Surrogate-model predictions

estimated HSE06 hybrid DFT gives a Te atom occupying a Sb lattice site neighboring a W atom occupying a Ga lattice site in GaSb a pairing energy for (Te_Sb–W_Ga)× from Te_Sb• + W_Ga′ (isolated defects minus complex) of 0.6 eV.

surrogate HSE06 hybrid DFT gives Fe on Zr's site next to Mg on Zr's site in HfZrO4 in Pc (an ordered alloy) a pairing energy for (Fe_Zr–Mg_Zr)′′′′′ from Fe_Zr′′′ + Mg_Zr′′ (isolated defects minus complex) of -0.71 eV.

ML-estimated r2SCAN meta-GGA predicts that H interstitial migration in ordered zinc blende In₀.₅Ga₀.₅As (q=-1) has a migration barrier of 0.73 eV.

estimated HSE06 hybrid DFT predicts that Hf on O's site next to interstitial H in monoclinic HfO2 in P21/c (remark: shallow levels aren't counted) has a (0/+) defect level above the top of the valence band of 4 eV.